Surrogate-model predictions

## bixbyite In2O3, Fe on In's site next to S on O's site
ML-predicted HSE06 results
remark: shallow levels aren't counted
+2/+1 thermodynamic level below the CBM: 1.11 eV

## 4H-SiC [P63mc], tin atom occupying a silicon site beside a N_C substitution
ML-HSE06 results
remark: shallow levels aren't counted
+1/-1 thermodynamic level below the CBM: 0.19 eV

## ferroelectric orthorhombic HfO2, vacancy on the Hf site beside substitutional P on the O sublattice
ML-estimated HSE06 results
remark: shallow levels aren't counted
depth of the -3/-5 level below the CBM: 2.28 eV

## sapphire (Al2O3), interstitial C next to interstitial H
surrogate HSE06 results
remark: shallow levels aren't counted
-1/-3 level below the conduction band minimum: 1 eV

## wurtzite GaN [P63mc], C on the N site paired with a F atom at an interstitial site
surrogate HSE06 results
remark: shallow levels aren't counted
+2/0 level below the conduction band minimum: 2.28 eV

## anatase TiO2, Cl_O-H_i complex
ML-HSE06 results
remark: shallow levels aren't counted
ε(+8/+4) measured down from the conduction band edge: 2.95 eV